NbK₅O₅ (No. 15), Ni-on-Nb substitution, at the chemical potential limit most favorable to the defect; ML-r²SCAN with HSE06 band edges (remark: further charges may be stable); formation energy with Fermi level in mid gap: 0.60 eV